# ML estimates for real and hypothetical materials

ML-r2SCAN with HSE06 band edges run on Cd2SnSiP4 (I-4), Si_Sn, Δμ at the growth limit of lowest defect ΔHf (remark: further charges may be stable) finished: midgap formation energy = 0.10 eV
ML-r2SCAN+rVV10 run on double perovskite Cs2AgAsBr6 finished: me* = 0.244 mₑ
ML-r2SCAN+rVV10 run on C22H24CdCl2N8O2S2 (P-1) finished: me* = 7.5 mₑ
an ML model of a dielectric-dependent hybrid+SOC run on SrSnO3/Ba0.5Ca0.5Zr0.25Hf0.75O3 heterostructure, strained to Ba0.5Pb0.5Hf0.75Sn0.25O3 (001) (remark: this method failed a lab check) finished: valence band offset ΔEv (positive if lower in the second layer) = -0.09 eV
ML-r2SCAN+rVV10 on a learned potential's paths run on actinium lanthanum zinc phosphide AcLa2Zn3P5 (C2/m), migration of the Zn vacancy, ion charge: 3, path: the easiest finished: E_mig = 1.31 eV
ML-r2SCAN+rVV10 run on amorphous 87SiO2–6.8Y2O3–6.2Al2O3 (mol%) (remark: a learned potential made the glass) finished: E = 72 GPa
ML-r²SCAN run on amorphous Al60As40 oxynitride with 14% N (remark: a learned potential made the glass) finished: predicted E_gap (incl. tail states) = 3.10 eV
ML-r2SCAN+rVV10 run on rhombohedral Ca2AsI(0001)/cubic Nb3Sn(111) junction (remark: this method failed a lab check) finished: ideal work of separation (W_sep) = 0.96 J m⁻²
ML-r2SCAN, quasi-harmonic to first order run on NdPaO4 (I41/amd) finished: αV/3 at 300 K (r2SCAN) = 8.8 10⁻⁶/K
ML-r2SCAN+rVV10 run on amorphous gallium bismuth indium tin oxide (Bi/(Ga+Bi+In+Sn) = 0.36, In/(Ga+Bi+In+Sn) = 0.14, Sn/(Ga+Bi+In+Sn) = 0.12) (remark: a learned potential made the glass) finished: volumetric mass density = 6.97 g/cm3
ML-r2SCAN+rVV10 run on potassium sodium magnesium phosphide KNaMg2P2 (P4mm) (remark: without LO-TO splitting) finished: highest optical phonon frequency at Γ = 347 1/cm
ML-HSE06+SOC run on Hg0.3125Zn0.6875Se0.875Te0.125/MgS heterostructure, strained to GaAs0.125Sb0.875 (110) (remark: this method failed a lab check) finished: conduction band offset ΔEc (positive if lower in the first layer) = 1.28 eV
ML-r2SCAN+rVV10 with HSE06 band edges run on Mo(110) on HfSiO4(101) (zircon structure) finished: electron barrier height = 2.97 eV
ML-r²SCAN run on a-SiO2 with an Au3Ta overlayer (remark: a learned potential made the glass) finished: unrelaxed work of separation = 0.12 J m⁻²
ML-r2SCAN+rVV10 run on cesium gallium sulfide Cs3Ga13S10 (Pm-3) finished: shear modulus G = 25.6 GPa
ML-r2SCAN+rVV10 run on amorphous Si66W34 oxynitride with 37% N (remark: a learned potential made the glass) finished: volumetric mass density = 4.71 g/cm3
ML-DD-RSH-CAM run on Mg4CdS5 (I-4m2), Zn on Mg's site (remark: further charges may be stable) finished: (0/−1) thermodynamic transition level above the valence band edge = 4.72 eV
ML-r2SCAN+rVV10 with HSE06 band edges run on barium calcium telluride Ba2CaTe3 (P-3m1), Li_Ca (remark: further charges may be stable) finished: (0/−1) thermodynamic transition level above the valence band edge = 0.29 eV
ML-r2SCAN+rVV10 with HSE06 band edges run on P-3m1 PdTe2(0001) on P31c Si3N4(10-10) (remark: this method failed a lab check) finished: electron barrier height = 4.44 eV
ML-PBEsol run on Y2Sc2TiAl intermetallic (Fddd) finished: shear modulus G = 30.5 GPa
ML-HSE06 run on potassium strontium telluride K2Sr8Te9 (P1) finished: high-frequency relative permittivity = 4.98
ML-HSE06 run on yttrium bismuth cobalt selenide YBiCo2Se5 (Cmcm) finished: high-frequency relative permittivity = 11.6
ML-HSE06 run on NaLa3Ga6GeTe12 (P1) finished: predicted VBM–CBM gap = 1.44 eV
ML-r²SCAN run on MnPd15Au4 intermetallic (P4/mmm), (112) surface plane finished: work function φ = 5.07 eV
ML-RPBE run on Pd3Pt6Ir2Pb (I4/mmm), (001) surface finished: chlorine adsorption energy calculated with the RPBE functional = -0.28 eV
ML-r2SCAN, quasi-harmonic to first order run on rubidium barium fluoride Rb6BaF8 (Fm-3m) finished: αV/3 at 300 K (r2SCAN) = 28.2 10⁻⁶/K
ML-r²SCAN run on amorphous gallium niobium scandium oxide (Nb/(Ga+Nb+Sc) = 0.22, Sc/(Ga+Nb+Sc) = 0.15) (remark: a learned potential made the glass) finished: total dielectric constant (electronic + ionic) = 14.7
ML-r2SCAN with HSE06 band edges run on ZrAg/c-BN(110) contact (remark: this method failed a lab check) finished: electron barrier height = 3.02 eV
ML-r2SCAN with HSE06's shift run on amorphous Ge49Sb11Se40 (remark: a learned potential made the glass; this method failed a lab check) finished: predicted Tauc-plot optical bandgap = 0.57 eV
ML-r²SCAN run on a-HfO2 with a SrCr overlayer (remark: a learned potential made the glass) finished: unrelaxed work of separation = 2.65 J m⁻²
ML-r2SCAN+rVV10 with HSE06 band edges run on Fm-3m Ag(100) on Fddd RuGa2(010) (remark: this method failed a lab check) finished: electron barrier height = 0.86 eV
ML-RPBE run on Th4Ni2InGe4 (C2/m), (201) surface finished: hydrogen adsorption energy calculated with the RPBE functional = -0.58 eV